Estimates, from a fitted model

# ML-estimated bulk modulus [GPa]
Sr2AlPt2 77
Cu3Sb2 90